Estimates for ideal, clean interfaces

We ran ML-estimated r²SCAN+rVV10 on a Cr<sub>3</sub>C<sub>2</sub> (001)/PdGe (101) stack and found that its work of separation is 3.3 J/m². We ran ML-estimated r²SCAN+rVV10 on a LaS (100)/La<sub>2</sub>BiO<sub>2</sub> (101) stack and found that its work of separation is 1.17 J/m². When I4/m Ti5Se4(110) on Pm-3m LuMg(100) is calculated with ML-estimated r²SCAN+rVV10, the work of separation is 1.77 J/m². We ran ML-estimated r²SCAN+rVV10 on a cubic ZrO<sub>2</sub> (110)/Pb<sub>3</sub>O<sub>4</sub> (100) stack and found that its work of separation is 1.04 J/m². When the Pt<sub>3</sub>Sn (111)/ReB<sub>2</sub> (10−10) interface is calculated with ML-estimated r²SCAN+rVV10 (remark: this method has passed no lab check, and failed one on pairs that react), the work of separation is 4.04 J/m². When a LaSeF (10-10)/ZnGa<sub>2</sub>O<sub>4</sub> (100) stack is calculated with ML-estimated r²SCAN+rVV10, the work of separation is 1.57 J/m². We ran ML-estimated r²SCAN+rVV10 on Pm-3m TiRu(111) on Pm-3n Nb3Te(111) and found that its work of separation is 5.45 J/m². We ran ML-estimated r²SCAN+rVV10 on I4mm BaSrTi2O6(110) [perovskite (100)] on Pm-3m SrTiO3(100) and found that its work of separation is 2.93 J/m². We ran ML-estimated r²SCAN+rVV10 on Fm-3m Al(100) on Pm-3m ScPt3(110) and found that its work of separation is 4.91 J/m². We ran ML-estimated r²SCAN+rVV10 on a SrGa<sub>4</sub> (101)/PtSn (10-10) stack and found that its work of separation is 1.69 J/m². When a SrRuO<sub>3</sub> (010)/BaO<sub>2</sub> (001) stack is calculated with ML-estimated r²SCAN+rVV10 (remark: this method failed a lab check: work of separation), the work of separation is 1.66 J/m². We ran ML-estimated r²SCAN+rVV10 on an ErMg (100)/ErAs (100) stack and found that its work of separation is 1.98 J/m².